Estimates, from a fitted model

# ML-estimated band gap [eV]; ML-estimated linear thermal expansion coefficient [ppm/K]; ML-estimated formation energy [eV/atom]
Eu0.5Sr0.5Se: 2.2 13.8 -2.3
AsMnNSr2: 0.8 13.1 -1.0
AgBiO6Si2: 3.2 8.3 -2.2
Lu0.56Ce0.44PO4: 4.4 6.4 -3.4
orthorhombic AsGeNaS5 (Pbam): 2.4 20.7 -0.54
PrH3: 2.2 14.5 -0.60
trigonal SnS1.84Se0.16 (P-3m1): 2.0 11.3 -0.52
CdGdKTe3: 2.0 19.9 -1.2
cubic KH0.01Br0.99 (Fm-3m): 7.2 39.4 -2.0
SbGe0.2Os0.8Se: 0.67 9.3 -0.30
Li2S3Se: 2.2 23.9 -0.76
S15Sr5Ta4: 1.5 15.2 -1.7
Sc3AlSnSeO7: 3.0 8.8 -3.1
AgCOAs: 2.5 21.2 -0.16
MnSnI3: 2.1 22.2 -0.59
CuIn2Se4: 1.0 9.3 -0.55
orthorhombic Cu8GeTe6 (Pmn2_1): 0.63 14.5 -0.13
Cu2In4Se7: 1.1 8.7 -0.56
Hg0.92Cd0.08Te: 0.16 5.3 -0.19
Ca1.5Mg0.5Co5BrO9: 2.1 13.2 -1.7
CaGeTm2O5: 3.8 9.8 -3.2
Ba0.48Mg0.02TaO3: 3.7 7.0 -3.2
FeLiS2: 1.2 13.6 -0.9
GeNb2O9Sr3: 3.6 10.0 -3.0